ML estimates (not simulated directly):

AuScSn (No. 216)
functional: ML-HSE06
electronic contribution to the dielectric constant: 17.5

InS6Se2V6 (No. 31)
functional: ML-r²SCAN
electronic contribution to the dielectric constant: 14.9

In32O47S (No. 5)
functional: ML-HSE06
electronic contribution to the dielectric constant: 4.11

O5PtSc2 (No. 14)
functional: ML-r²SCAN0
electronic contribution to the dielectric constant: 4.81

Br8Na7 (No. 12)
functional: ML-r²SCAN
electronic contribution to the dielectric constant: 2.84

AuAlF6 (Fm-3m)
functional: ML-HSE06
electronic contribution to the dielectric constant: 2.41

Gd3P8S24Y21 (No. 2)
functional: ML-HSE06
electronic contribution to the dielectric constant: 6.90

Ag3Al4O12Tl (No. 204)
functional: ML-HSE06
electronic contribution to the dielectric constant: 5.64

SrS3 (strontium trisulfide) (No. 113)
functional: ML-r²SCAN and r²SCAN+rVV10
electronic contribution to the dielectric constant: 5.65

ordered BeSe0.5S0.5 (No. 33)
functional: ML-r²SCAN
electronic contribution to the dielectric constant: 5.26

F5FeIn (No. 71)
functional: ML-r²SCAN
r2SCAN high-frequency relative permittivity: 2.35

CsScS2 (C2/c)
functional: ML-r²SCAN
r2SCAN high-frequency relative permittivity: 3.66